Machine-learning estimates for known or invented materials (not simulated directly)

With an ML model of a learned potential, we obtain for amorphous As33Sb27Ge12Se28 a mass density of 5.1 g cm⁻³.